Estimates for ideal, clean interfaces

surrogate r2SCAN+rVV10 predicts that orthorhombic PtSi(100) on wurtzite CuI(10-10) (remark: this method failed a lab check: work of separation) has a work of interfacial separation of 0.9 J m⁻². surrogate r2SCAN+rVV10 predicts that hcp Lu(10-11) on rock-salt PaN(111) has a work of interfacial separation of 3.5 J m⁻². surrogate r2SCAN+rVV10 predicts that tetragonal CuAlS2(110) on cubic HfPdSn(100) has a work of interfacial separation of 1.3 J m⁻². surrogate r2SCAN+rVV10 gives F-43m InSb(100) on Pnnm RuSb2(101) a work of interfacial separation of 1.4 J m⁻². surrogate r2SCAN+rVV10 gives hexagonal Pm(0001) on fcc Al(100) a work of interfacial separation of 2.5 J m⁻². surrogate r2SCAN+rVV10 predicts that fcc Ag(110) on hexagonal Co(10-10) has a work of interfacial separation of 2.9 J m⁻². surrogate r2SCAN+rVV10 predicts that I4/mmm BaO2(110) on R-3m CdCN2(01-12) has a work of interfacial separation of 0.6 J m⁻². surrogate r2SCAN+rVV10 gives cubic CoGa(111) on rhombohedral RbHoSe2(0001) (remark: this method failed a lab check: work of separation) a work of interfacial separation of 0.5 J m⁻².